ML-r²SCAN predicts that monoclinic Pd6PtAg2 in C2/m has a plasma frequency of 4.29 eV.
ML-r²SCAN gives tetragonal Y2Pd4InSi3 in P-4m2 a plasma frequency of 4.92 eV.
ML-r²SCAN gives orthorhombic Sn4O in Cmce a plasma frequency of 2.86 eV.
ML-r²SCAN gives monoclinic Ca3CuAu3 in C2/m a plasma frequency of 3.72 eV.
ML-r²SCAN gives hexagonal Zr4ON2Se in P-6m2 a plasma frequency of 3.78 eV.
ML-r2SCAN, from the Fermi surface predicts that trigonal La3In3Ge6Rh in P-3m1 has a mean plasma frequency of 3.13 eV.
ML-r²SCAN predicts that monoclinic Fe5As2 in C2/c has a plasma frequency of 3.03 eV.
ML-r²SCAN predicts that Sc2NiP2 in P63/mmc has a plasma frequency of 2.57 eV.
ML-r²SCAN gives TiPd6Al2 in C2/m a plasma frequency of 3.80 eV.
ML-r²SCAN predicts that TaPtTe5 in Cmcm has a plasma frequency of 3.04 eV.
ML-r²SCAN gives La3Cu8P in P3m1 a plasma frequency of 2.29 eV.
ML-r²SCAN gives cubic Nb3Be2N in P4132 a plasma frequency of 2.01 eV.